Formula  Space group  Case  Method  Remark  Result
Zn₂MoO₄  C2/c, #15  point defect Znᵢ, under the most favorable growth conditions for the defect  ML-r2SCAN with HSE06 band edges  further charges may be stable  energy of defect formation with the Fermi level at the gap centre 1.5 eV
Ba₃HfF₁₀  Cmcm, #63  point defect Hᵢ, under the most favorable growth conditions for the defect  ML-r2SCAN with HSE06 band edges  further charges may be stable  energy of defect formation with the Fermi level at the gap centre 0.9 eV
Ti₇GeO₁₆  Immm, #71  point defect V_Ge, under the most favorable growth conditions for the defect  ML-r2SCAN with HSE06 band edges  further charges may be stable  energy of defect formation with the Fermi level at the gap centre 3.5 eV
Cd₃GeTe₄  I-42m, #121  point defect Hᵢ  an ML model of the study of a defect (r2SCAN+rVV10, against HSE06's band edges, with one trapped carrier's self-interaction removed)  further charges may be stable  defect formation enthalpy at mid-gap EF under the growth conditions most favourable to the defect 1.4 eV
Bi₂AsS₂  C2/m, #12  point defect Feᵢ  an ML model of the study of a defect (r2SCAN+rVV10, against HSE06's band edges)  further charges may be stable  defect formation enthalpy at mid-gap EF under the growth conditions most favourable to the defect 1.5 eV
Cd3Te2S  P3m1  Bi on Cd's site  an ML model of the study of a defect (r2SCAN+rVV10, against HSE06's band edges)  further charges may be stable  defect formation enthalpy at mid-gap EF under the growth conditions most favourable to the defect 0.5 eV
NaPrTe2  Fd-3m  Zr on Pr's site, in the growth that favours it most  ML-r2SCAN+rVV10 with HSE06 band edges  further charges may be stable  energy of defect formation with the Fermi level at the gap centre -0.2 eV
Y₃HoO₆  R-3, #148  point defect Oᵢ, under the most favorable growth conditions for the defect  ML-r2SCAN with HSE06 band edges  further charges may be stable  energy of defect formation with the Fermi level at the gap centre 0.5 eV
LaCO  C2/m, #12  point defect Pd_O, under the most favorable growth conditions for the defect  ML-r2SCAN with HSE06 band edges  further charges may be stable  energy of defect formation with the Fermi level at the gap centre 2.4 eV
Ca₃Sn₂  P4₃2₁2, #96  point defect V_Ca, under the most favorable growth conditions for the defect  ML-r2SCAN with HSE06 band edges  further charges may be stable  energy of defect formation with the Fermi level at the gap centre 0.9 eV
pirquitasite (silver zinc tin sulfide)  I-4, #82  point defect Ti_Ag, under the most favorable growth conditions for the defect  ML-r2SCAN with HSE06 band edges  further charges may be stable  energy of defect formation with the Fermi level at the gap centre 2.0 eV
cadmium diphosphide  P2₁/c, #14  point defect O_P  an ML model of the study of a defect (r2SCAN, against HSE06's band edges)  further charges may be stable  defect formation enthalpy at mid-gap EF under the growth conditions most favourable to the defect 2.0 eV
tin disulfide  P-3m1, #164  point defect N_S, under the most favorable growth conditions for the defect  ML-r2SCAN+rVV10 with HSE06 band edges  further charges may be stable  energy of defect formation with the Fermi level at the gap centre 3.2 eV
CaPdP₂O₇  Imma, #74  point defect F_O, under the most favorable growth conditions for the defect  ML-r2SCAN with HSE06 band edges  further charges may be stable  energy of defect formation with the Fermi level at the gap centre 1.6 eV
ordered In₀.₅Ga₀.₅Sb  P-4m2, #115  point defect C_Sb  an ML model of the study of a defect (r2SCAN+rVV10, against HSE06's band edges)  further charges may be stable  defect formation enthalpy at mid-gap EF under the growth conditions most favourable to the defect 2.5 eV
RbBi₄Se₇  C2/m, #12  point defect Sn_Se  an ML model of the study of a defect (r2SCAN+rVV10, against HSE06's band edges)  further charges may be stable  defect formation enthalpy at mid-gap EF under the growth conditions most favourable to the defect 1.5 eV
Mn₂Ga₂Se₅  P-3m1, #164  point defect V_Ga, under the most favorable growth conditions for the defect  ML-r2SCAN+rVV10 with HSE06 band edges  further charges may be stable  energy of defect formation with the Fermi level at the gap centre 0.4 eV
ordered GeSe₀.₅S₀.₅  Pmc2₁, #26  point defect V_Ge, under the most favorable growth conditions for the defect  ML-r2SCAN+rVV10 with HSE06 band edges  further charges may be stable  energy of defect formation with the Fermi level at the gap centre 0.3 eV
IrSiS  P2₁/c, #14  point defect P_S, under the most favorable growth conditions for the defect  ML-r2SCAN with HSE06 band edges  further charges may be stable  energy of defect formation with the Fermi level at the gap centre 0.9 eV
ordered Cd₀.₂₅Zn₀.₇₅Se  P-43m, #215  point defect Se_Cd, under the most favorable growth conditions for the defect  ML-r2SCAN+rVV10 with HSE06 band edges  further charges may be stable  energy of defect formation with the Fermi level at the gap centre 1.6 eV
TiW₂O₈  Cm, #8  point defect Fe_W  an ML model of the study of a defect (r2SCAN, against HSE06's band edges)  further charges may be stable  defect formation enthalpy at mid-gap EF under the growth conditions most favourable to the defect 2.9 eV
AgCuZnSiS₄  I-4, #82  point defect V_Si, under the most favorable growth conditions for the defect  ML-r2SCAN with HSE06 band edges  further charges may be stable  energy of defect formation with the Fermi level at the gap centre 3.2 eV
LaMg3As3  Pnma  Si on As's site, in the growth that favours it most  ML-r2SCAN+rVV10 with HSE06 band edges  further charges may be stable  energy of defect formation with the Fermi level at the gap centre 1.0 eV
germanium phosphide  C2/m, #12  point defect Sᵢ  an ML model of the study of a defect (r2SCAN+rVV10, against HSE06's band edges)  further charges may be stable  defect formation enthalpy at mid-gap EF under the growth conditions most favourable to the defect 1.7 eV
InSBr7  Pc  P on S's site  an ML model of the study of a defect (r2SCAN+rVV10, against HSE06's band edges, with one trapped carrier's self-interaction removed)  further charges may be stable  defect formation enthalpy at mid-gap EF under the growth conditions most favourable to the defect 0.9 eV
gallium antimonide  F-43m, #216  point defect V_Ga, under the most favorable growth conditions for the defect  ML-r2SCAN+rVV10 with HSE06 band edges  further charges may be stable  energy of defect formation with the Fermi level at the gap centre 1.5 eV
ferroelectric orthorhombic zirconia  -  point defect Nb_Zr  an ML model of the study of a defect (r2SCAN, against HSE06's band edges)  further charges may be stable  defect formation enthalpy at mid-gap EF under the growth conditions most favourable to the defect 0.1 eV
Cs₂Ca₃Cl₈  C2/m, #12  point defect S_Cl  an ML model of the study of a defect (r2SCAN+rVV10, against HSE06's band edges)  further charges may be stable  defect formation enthalpy at mid-gap EF under the growth conditions most favourable to the defect 1.2 eV
In₅SnSb₃Te  P1, #1  point defect Cdᵢ  an ML model of the study of a defect (r2SCAN+rVV10, against HSE06's band edges)  further charges may be stable  defect formation enthalpy at mid-gap EF under the growth conditions most favourable to the defect 1.2 eV
LaBO3  R-3c  Be on B's site, in the growth that favours it most  ML-r2SCAN with HSE06 band edges  further charges may be stable  energy of defect formation with the Fermi level at the gap centre -0.1 eV
ordered Al₀.₅Ga₀.₅Sb  P-4m2, #115  point defect V_Ga, under the most favorable growth conditions for the defect  ML-r2SCAN+rVV10 with HSE06 band edges  further charges may be stable  energy of defect formation with the Fermi level at the gap centre 2.1 eV
Cu₂ZnGeSe₂S₂  Pmn2₁, #31  point defect Ru_Ge, under the most favorable growth conditions for the defect  ML-r2SCAN with HSE06 band edges  further charges may be stable  energy of defect formation with the Fermi level at the gap centre 2.1 eV